ML-r2SCAN+rVV10 with HSE06 band edges gives Pt3Sn(111) deposited on Sb2O3(100) a Schottky barrier to the conduction band of 1.50 eV.

ML-r2SCAN+rVV10 with HSE06 band edges gives Fe(110) on Hf-ended SrHfO3(101) (orthorhombic perovskite structure) a Schottky barrier to the conduction band of 2.41 eV.

ML-r2SCAN+rVV10 with HSE06 band edges gives NiAl(110) deposited on TiO2-terminated BaTiO3(001) a Schottky barrier to the conduction band of -0.04 eV.

ML-r2SCAN+rVV10 with HSE06 band edges gives Os(0001) deposited on SrO(001) a Schottky barrier to the conduction band of 2.77 eV.

ML-r2SCAN+rVV10 with HSE06 band edges gives Co(0001) deposited on α-cristobalite-type SiO2(111) a Schottky barrier to the conduction band of 4.68 eV.

ML-r2SCAN+rVV10 with HSE06 band edges predicts that Sb(0001) deposited on SrHfO3(001) has a Schottky barrier to the conduction band of 2.59 eV.

ML-r2SCAN+rVV10 with HSE06 band edges gives K(110) on InTaO4(010) (wolframite structure) a Schottky barrier to the conduction band of 1.24 eV.

ML-r2SCAN+rVV10 with HSE06 band edges predicts that Pt3Sn(111) deposited on Zr-terminated SrZrO3(010) has a Schottky barrier to the conduction band of 2.65 eV.